Properties predicted by machine learning for real and hypothetical materials:

With ML-r2SCAN+rVV10 with HSE06 band edges, we obtain for As on S's site in Nb2S9 (space group P-1) (remark: further charges may be stable) an ε(-/0) − Ev of 0.70 eV.
Calculations on the La4TaN5(100) surface (space group C2/m) with an ML model of the study of adsorption in HSE06 (starting from r2SCAN's structures) yield an adsorption energy E_ads of O at the HSE06 level of -1.85 eV.
With ML-HSE06+D3, we obtain for ZrSnSiO6 (space group Pmm2) an E_f of -2.69 eV per atom.
With ML-RPBE, we obtain for the Zr3Mo5N3(101) surface (space group P4/mmm) an energy of carbon adsorption with the revised Perdew–Burke–Ernzerhof (RPBE) functional of 0.98 eV.
With ML-r2SCAN+rVV10 with HSE06 band edges, we obtain for single-layer Bi2Te3 on a Ru (10-11) electrode (remark: this method failed a lab check) a ΦBn of -0.60 eV.
Calculations on Sr on Ag's site in YAgSn2S4 (space group P2/m) with ML-HSE06 (remark: further charges may be stable) yield an ε(-/0) − Ev of 1.16 eV.
With ML-r2SCAN+rVV10, we obtain for amorphous tungsten aluminum oxynitride (Al/(W+Al) = 0.12, N/(N+O) = 0.22) (remark: a learned potential made the glass) a Young's modulus E of 67 GPa.
With ML-r2SCAN with HSE06 band edges, we obtain for rubidium on the fluorine site in FrRb3PtF9 (space group P-1) (defect formation energy minimized over growth conditions) (remark: further charges may be stable) a defect formation energy at mid-gap of 1.45 eV.
With ML-r2SCAN+rVV10, we obtain for bilayer CaBr2O4 (remark: this method failed a lab check) a work of separation W_sep of 0.364 J m-2.
With ML-HSE06+D3, we obtain for Mg2SbN3 (space group Cmc21) an estimated Eg of 2.80 eV.
With ML-r2SCAN+rVV10, we obtain for InGa7Sb8 (space group F-43m) a r2SCAN-BTE orientationally averaged lattice thermal conductivity at 300 K in the isotopically pure limit of 21.7 W m⁻¹ K⁻¹.
Calculations on the LaMgBe3Al4Rh(001) surface (space group Pnma) with ML-r2SCAN yield a surface formation energy of 1.28 J m-2.
Calculations on the SrZr0.25Sn0.75O3–KTa0.5Nb0.5O3 heterointerface grown on KTaO3(001) with an ML model of a dielectric-dependent hybrid + SOC (remark: this method failed a lab check) yield a valence-band offset (SrZr0.25Sn0.75O3 minus KTa0.5Nb0.5O3) of -0.53 eV.
With ML-r2SCAN, we obtain for Sc6ON2 (space group P-3m1) an estimated Eg of 0.00 eV.
Calculations on Cl on O's site in AuRu11O48 (space group P1) with ML-HSE06 (remark: further charges may be stable) yield an ε(0/+) − Ev of 1.08 eV.
Calculations on AgScSeS (space group R3m) with ML-r2SCAN+rVV10 yield a shear modulus of 18.1 GPa.
With ML-HSE06 on a learned potential's paths, we obtain for Li migration by the vacancy mechanism in LiErO2 (space group I41/amd) (charge: 2, path: the easiest) an E_mig of 0.64 eV.
Calculations on substitutional magnesium on the scandium site in ScPSe3S (space group P-1) with ML-DD-RSH-CAM (remark: further charges may be stable) yield an ε(-/0) − Ev of 0.75 eV.
With ML-r2SCAN+rVV10 with HSE06 band edges, we obtain for the Sc2O3 (110)/Au (111) interface a ΦBn of 3.21 eV.
Calculations on CdBeSe2 (space group Cm) with ML-r2SCAN+rVV10 yield a r2SCAN-BTE orientationally averaged lattice thermal conductivity at 300 K in the isotopically pure limit of 7.0 W m⁻¹ K⁻¹.
With ML-r2SCAN+U, we obtain for Li7Ti2V2W4O17 (space group P-1) a mh of 5.8 m_0.
With ML-HSE06 with spin-orbit coupling where it matters, averaged at 300 K, over all directions, we obtain for IrSI (space group P63mc) an average effective mass of holes with the HSE06 hybrid functional of 0.99 m_0.
With ML-r2SCAN+rVV10, we obtain for tetragonal InGaSb2 (100) [zincblende (110)]/orthorhombic Ca3GeO (001) (remark: this method failed a lab check) a W_sep of 1.21 J m-2.
With ML-r2SCAN+rVV10, we obtain for a neutral Ga vacancy in Ga4GeSb2Se (space group I-42m) (Ga-rich) a formation energy of 1.86 eV.